ML estimates for possibly hypothetical materials.

Q: What does ML-DFT-r2SCAN give for monoclinic Al$_{8}$AsLi$_{2}$ (C2/m, monoclinic)?
A: The energy of cohesion is 3.20 eV per atom.